Surrogate-model predictions for materials that may not exist (not calculations):

Ca2MgGeN (P4/mmm) was studied in ML-r2SCAN meta-GGA, where its elastic constant (C12) equals 34 GPa.
In3MnGaSe7 (P63) was studied in ML-r2SCAN meta-GGA, where its Curie Weiss temperature equals -175 K.
Ca2CuAu4Ga3 (P-4m2) was studied in ML-r2SCAN meta-GGA, where its plasmonic quality −ε1/ε2 at 633 nm equals 1.04.
La5HfO6 (C2) was studied in ML-r2SCAN meta-GGA, where its reflectance (550 nm) equals 55.8 %.
CaPdTeO6 (P-31c) was studied in ML-r2SCAN meta-GGA, where its estimated gap slope with log volume equals -1.53 eV.
BaSm2TaN4 (Cmcm) was studied in ML-r2SCAN meta-GGA, where its absorption of a small sphere in water (700 to 1350 nm) equals 19.2 μm²/μm³.
Substitutional nitrogen on the oxygen site in Sr2AlSbO6 (I4/m) was studied in ML-r2SCAN with HSE06 band edges (remark: further charges may be stable), where its transition level below conduction band (0/-1) equals 1.92 eV.
Within ML-r2SCAN meta-GGA, Ti4Tc2O (Fd-3m) is found to have a reflectance (450 nm) of 57.6 %.
Sr6ScCr(BO3)6 (R-3) (absolute temperature 300 K) was studied in ML-r2SCAN+U, where its median free path (heat carriers) equals 26.3 nm.
NbRuTe (P-62m) was studied in ML-r2SCAN meta-GGA, where its colour CIELAB (L*) equals 78.1.
Within ML-HSE06 hybrid DFT, Cs2BiF5 (Pnma) is found to have an estimated least direct gap with spin-orbit coupling of 5.40 eV.
Ca4Ag2Ga (R-3m) was studied in ML-r2SCAN meta-GGA, where its interband ε2 (5 eV) equals 3.53.
ScNiCu (P-62m) was studied in ML-r2SCAN meta-GGA, where its interband ε2 (0.5 eV) equals 88.
Within ML-r2SCAN meta-GGA, Na4FeH6 (R-3c) is found to have an electron polaron mass of 2.08 m_e.
Rb2NaAlP3H9 (P-3m1) was studied in ML-r2SCAN shifted to the HSE06 gap, where its estimated onset above band gap equals 0.439 eV.
Within ML-r2SCAN meta-GGA, Cs6Tl3Ga4Au (Pmmn) (absolute temperature 300 K) is found to have a tunnelling percent of conductivity of 31.6.